ML-r2SCAN meta-GGA predicts that an amorphous SiO2/HfO2 stack with an oxide layer whose cations are 50% gadolinium and 50% magnesium (remark: a learned potential made the glass; this method failed a lab check; the HfO2 is largely crystalline) has a threshold voltage shift ΔVth of -0.408 V. ML-r2SCAN meta-GGA predicts that LaPt2BiGe (space group P4/nmm) has a plasma energy ħω_p of 4.12 eV. an ML model of a dielectric-dependent hybrid + spin-orbit coupling gives the NaTaO3–PbZrxSn1−xO3 (x = 0.75) heterointerface on LaInO3(001) (remark: this method failed a lab check) an electron barrier from the first layer into the second layer of 0.27 eV. ML-r2SCAN meta-GGA predicts that B2Ga2NY (space group Immm) has an intrinsic resistivity at 300 K of 21.7 μΩ cm.